Estimated by a model fitted to DFT

| compound | method | remark | interfacial work of separation [J m⁻²] |
|---|---|---|---|
| corundum-type Ga₂O₃ (0001)/Rh (001) interface | surrogate r2SCAN+rVV10 | this method failed a lab check: a work of adhesion's change between two substrates | 1.54 |
| Zr₂Ni (211)/NdSb (100) interface | surrogate r2SCAN+rVV10 | - | 2.1 |
| NiSi (210)/Fe (110) interface | surrogate r2SCAN+rVV10 | this method has passed no lab check, and failed one on pairs that react | 3.6 |
| P21/c MoO2(10-1) on I4/mcm Mo5Ge3(110) | surrogate r2SCAN+rVV10 | - | 2.57 |
| Si₂N₂O (010)/SiO₂ (101) (P4₁2₁2) interface | surrogate r2SCAN+rVV10 | - | 2.81 |
| P42/mnm IrO2(100) on F-43m ScNiBi(110) | surrogate r2SCAN+rVV10 | this method failed a lab check: work of separation | 3.56 |
| ScPt (110)/RbHoSe₂ (101̄4) interface | surrogate r2SCAN+rVV10 | this method failed a lab check: work of separation | 1.06 |
| OsB₂ (210)/Ni (111) interface | surrogate r2SCAN+rVV10 | this method has passed no lab check, and failed one on pairs that react | 3.77 |
| Os (101̄1)/rhombohedral Al₂O₃ (0001) interface | surrogate r2SCAN+rVV10 | this method failed a lab check: work of separation | 1.58 |
| SrSn₂As₂ (0001)/LaSe (100) interface | surrogate r2SCAN+rVV10 | - | 0.74 |
| Ti₃AlC (111)/InGaO₃ (0001) interface | surrogate r2SCAN+rVV10 | this method failed a lab check: work of separation | 3.44 |
| SnO (001)/Cu₃VS₄ (100) interface | surrogate r2SCAN+rVV10 | - | 0.73 |
| I41/amd LuVO4(100) on I41/amd LuPO4(100) | surrogate r2SCAN+rVV10 | - | 1.82 |
| Al (111)/Mn₂Au (001) interface | surrogate r2SCAN+rVV10 | - | 3.08 |
| InN (0001)A/rhombohedral InSe (0001) interface | surrogate r2SCAN+rVV10 | - | 0.56 |
| Immm Nb3B4(001) on Pnma Co2Si(100) | surrogate r2SCAN+rVV10 | - | 5.86 |
| FePt (001)/LiZn (111) interface | surrogate r2SCAN+rVV10 | - | 3.02 |
| V₃Ge (100)/TaSi₂ (101̄1) interface | surrogate r2SCAN+rVV10 | - | 3.94 |
| Nb (110)/YTaO₄ (001) interface | surrogate r2SCAN+rVV10 | this method failed a lab check: work of separation | 1.99 |
| Fm-3m Rh(111) on R-3m Ti8C5(0001) | surrogate r2SCAN+rVV10 | - | 5.98 |
| Mo₂C (110)/Ca (001) interface | surrogate r2SCAN+rVV10 | this method has passed no lab check, and failed one on pairs that react | 2.46 |
| Pt (110)/HfRu (100) interface | surrogate r2SCAN+rVV10 | - | 6.26 |
| TbTe (100)/cubic GaN (100) interface | surrogate r2SCAN+rVV10 | this method failed a lab check: work of separation | 2.81 |
| P4/mmm BaNb4O6(001) on Fm-3m ScSe(100) | surrogate r2SCAN+rVV10 | - | 1.59 |
| Ta (110)/HgIn (112̄0) interface | surrogate r2SCAN+rVV10 | - | 2.53 |
| SrNb₄O₆ (001)/ZrH₂ (101) interface | surrogate r2SCAN+rVV10 | - | 1.22 |
| Ni₃P (100)/Y₅Ge₃ (101̄0) interface | surrogate r2SCAN+rVV10 | - | 3.38 |
| YRh₂ (111)/tetragonal GeO₂ (101) interface | surrogate r2SCAN+rVV10 | this method failed a lab check: work of separation | 3.22 |
| FeAl₆ (111)/Fe (110) interface | surrogate r2SCAN+rVV10 | - | 3.98 |
| WO₂ (100)/Ca (111) interface | surrogate r2SCAN+rVV10 | this method has passed no lab check, and failed one on pairs that react | 2.12 |
| Fm-3m Pd(111) on Fm-3m Co2MnGa(111) | surrogate r2SCAN+rVV10 | - | 4.48 |
| Nb₃Au (111)/Fe (111) interface | surrogate r2SCAN+rVV10 | - | 5.47 |